Estimated by a model fitted to DFT

Zr3Al3C5 (0001) on a Bi4Se3 (0001) substrate by ML-predicted r²SCAN+rVV10 => W_sep 1.52 J m-2
P6422 TaSi2(0001) on Fm-3m Co(111) by ML-predicted r²SCAN+rVV10 => W_sep 4.53 J m-2
AgInSe2 (110) on a TlI (010) substrate by ML-predicted r²SCAN+rVV10 => W_sep 0.29 J m-2
P-3m1 PtTe2(0001) on P63/mmc Co(10-10) by ML-predicted r²SCAN+rVV10 => W_sep 1.72 J m-2
Be (0001)/cubic perovskite-type KTaO3 (110) by ML-predicted r²SCAN+rVV10 (remark: this method failed a lab check: a work of adhesion's change between two substrates) => W_sep 0.97 J m-2
AlInAs2 (112) [zincblende (110)] on a Na2S5 (110) substrate by ML-predicted r²SCAN+rVV10 => W_sep 0.48 J m-2
Zr5Al3C (0001) on a PbF2 (111) substrate by ML-predicted r²SCAN+rVV10 (remark: this method failed a lab check: work of separation) => W_sep 1.69 J m-2
FeAl3Si2 (110) on a TlBiTe2 (01-12) substrate by ML-predicted r²SCAN+rVV10 (remark: this method failed a lab check: work of separation) => W_sep 0.98 J m-2
WB2 (0001) on a MgPd (111) substrate by ML-predicted r²SCAN+rVV10 => W_sep 3.42 J m-2
GaSe (0001) [P6_3/mmc] on a Si (100) substrate by ML-predicted r²SCAN+rVV10 => W_sep 0.34 J m-2
TiAl (101)/zircon-type YVO4 (110) by ML-predicted r²SCAN+rVV10 (remark: this method failed a lab check: a work of adhesion's change between two substrates) => W_sep 1.74 J m-2
P21/m MoTe2(001) on C2/m MgV2O6(001) by ML-predicted r²SCAN+rVV10 (remark: this method failed a lab check: work of separation) => W_sep 0.25 J m-2
ScSb (100) on an AlAs (110) substrate by ML-predicted r²SCAN+rVV10 (remark: this method failed a lab check: work of separation) => W_sep 0.57 J m-2
P63/mmc Ti2AlN(0001) on Pnma CoB(110) by ML-predicted r²SCAN+rVV10 => W_sep 5.31 J m-2
TiH2 (101) on an AlN (11-20) substrate by ML-predicted r²SCAN+rVV10 (remark: this method failed a lab check: work of separation) => W_sep 1.65 J m-2
Na (110) on a Nb3Au (100) substrate by ML-predicted r²SCAN+rVV10 => W_sep 1.47 J m-2
TaB (111) on a Hf3Si2 (110) substrate by ML-predicted r²SCAN+rVV10 => W_sep 4.53 J m-2
R-3m KDyS2(10-14) on Cmcm BaCu4S3(011) by ML-predicted r²SCAN+rVV10 => W_sep 0.8 J m-2
PtGe2 (110) on a SrMg2Bi2 (0001) substrate by ML-predicted r²SCAN+rVV10 (remark: this method failed a lab check: work of separation) => W_sep 0.97 J m-2
Ca2Si (001) on a K2S3 (100) substrate by ML-predicted r²SCAN+rVV10 => W_sep 1.22 J m-2
Cu (111) on an Ag2SiO3 (010) substrate by ML-predicted r²SCAN+rVV10 (remark: this method failed a lab check: work of separation) => W_sep 2.1 J m-2
Pm-3n Nb3Pt(100) on Fm-3m Ir(110) by ML-predicted r²SCAN+rVV10 => W_sep 6.16 J m-2
Pd2Si (10-10) on a RbCaF3 (110) substrate by ML-predicted r²SCAN+rVV10 (remark: this method failed a lab check: work of separation) => W_sep 0.74 J m-2
Fm-3m TaC(100) on Ccce AuSn4(110) by ML-predicted r²SCAN+rVV10 => W_sep 1.05 J m-2
Al(001) on Li2CO3(001) (zabuyelite structure) by ML-predicted r²SCAN+rVV10 (remark: this method failed a lab check: a work of adhesion's change between two substrates) => W_sep 0.31 J m-2
Ti3InN (100) on a GaGeTe (0001) substrate by ML-predicted r²SCAN+rVV10 (remark: this method failed a lab check: work of separation) => W_sep 1.12 J m-2
I-42d CuAlTe2(110) on Pnma LaYO3(100) by ML-predicted r²SCAN+rVV10 => W_sep 1.38 J m-2
Pm-3m RbAu(110) on R-3m Sr2NBr(10-14) by ML-predicted r²SCAN+rVV10 => W_sep 0.49 J m-2
Mo3Te4 (10-11) on a K2PtCl4 (201) substrate by ML-predicted r²SCAN+rVV10 (remark: this method failed a lab check: work of separation) => W_sep 0.29 J m-2
MoSi2 (001) on a ZrSi2 (010) substrate by ML-predicted r²SCAN+rVV10 => W_sep 3.45 J m-2
TaNi2 (112) on a LiF (100) substrate by ML-predicted r²SCAN+rVV10 (remark: this method failed a lab check: work of separation) => W_sep 0.87 J m-2
Dy (10-11) on a KPrO2 (0001) substrate by ML-predicted r²SCAN+rVV10 (remark: this method failed a lab check: work of separation) => W_sep 0.49 J m-2